# Properties predicted by machine learning for possibly hypothetical materials

| Formula | Symmetry | Theory | Daylight through a 10 nm film [%] |
|---|---|---|---|
| Pd₅Ag₂Au₂ | I2₁3, No. 199 | ML-r²SCAN | 28.1 |